Q: What does ML-r²SCAN with HSE06's shift give for melt-quenched amorphous Si0.68La0.15Al0.12P0.05Ox (remark: a learned potential made the glass; this method failed a lab check)?
A: The predicted Tauc gap is 6.68 eV.

Q: What does ML-r²SCAN with HSE06's shift give for amorphous S74Li22B4 oxide (remark: a learned potential made the glass; this method failed a lab check)?
A: The predicted Tauc gap is 6.72 eV.

Task: estimate the ML-r²SCAN with HSE06's shift result for amorphous Si68Ca19Al13 oxynitride with 59% N (remark: a learned potential made the glass; this method failed a lab check).
Answer: predicted Tauc gap 4.92 eV

Q: What does ML-r²SCAN with HSE06's shift give for melt-quenched amorphous Na–In–Te–Se (34 at.% Na, 18 at.% In, 31 at.% Te and 17 at.% Se) (remark: a learned potential made the glass; this method failed a lab check)?
A: The predicted Tauc gap is 1.54 eV.

Q: What does ML-r²SCAN with HSE06's shift give for melt-quenched amorphous Al0.68Si0.23Na0.09Ox (remark: a learned potential made the glass; this method failed a lab check)?
A: The predicted Tauc gap is 5.80 eV.

Q: What does ML-r²SCAN with HSE06's shift give for melt-quenched amorphous Hf0.5Si0.32Sr0.13Zn0.05Ox (remark: a learned potential made the glass; this method failed a lab check)?
A: The predicted Tauc gap is 5.80 eV.

Task: estimate the ML-r²SCAN with HSE06's shift result for melt-quenched amorphous K–Te–Se (22 at.% K, 10 at.% Te and 68 at.% Se) (remark: a learned potential made the glass; this method failed a lab check).
Answer: predicted Tauc gap 1.41 eV

Task: estimate the ML-r²SCAN with HSE06's shift result for melt-quenched amorphous Al0.5Ti0.38Nb0.12Ox (remark: a learned potential made the glass; this method failed a lab check).
Answer: predicted Tauc gap 4.21 eV

Task: estimate the ML-r²SCAN with HSE06's shift result for melt-quenched amorphous Te–S (87 at.% Te and 13 at.% S) (remark: a learned potential made the glass; this method failed a lab check).
Answer: predicted Tauc gap 0.49 eV

Q: What does ML-r²SCAN with HSE06's shift give for melt-quenched amorphous Al-Hf-Ta-O-N (cation ratio Al:Hf:Ta = 71:17:12, N/(N+O) = 0.16) (remark: a learned potential made the glass; this method failed a lab check)?
A: The predicted Tauc gap is 4.38 eV.

Q: What does ML-r²SCAN with HSE06's shift give for amorphous Ni85Se15 oxide (remark: a learned potential made the glass; this method failed a lab check)?
A: The predicted Tauc gap is 3.93 eV.

Task: estimate the ML-r²SCAN with HSE06's shift result for amorphous Si48Ga38Ta14 oxide (remark: a learned potential made the glass; this method failed a lab check).
Answer: predicted Tauc gap 5.14 eV